Estimates, from a fitted model

Columns: ML-estimated modulus of elasticity [GPa]; ML-estimated bulk modulus [GPa]
ZrCoP | 291 188
ZrV3Cd3Ni6 | 165 152
Hf2.6Ni2Sn0.4 | 183 153
Nb0.55Fe2.45 | 228 172
TiTeAg2S2 | 42.2 46.4
cubic Ce0.92La0.08 (Fm-3m) | 32.8 21.6
SiAu5 | 66 141
cubic Ga4N (Pm-3m) | 114 75
tetragonal Lu6MgSi7Fe2Ge4 (P4/mbm) | 160 108
V3.4Ge0.6 | 211 176
orthorhombic Cu3Al (Cmcm) | 122 130
YRh3B0.2N0.8 | 218 208
Ca8GeC3 | 63 46.8
Cs2Cd3(Y4O7)4 | 152 129
Ti0.18Nb0.82C | 500 291
Mn0.4YCr1.6Si2 | 186 116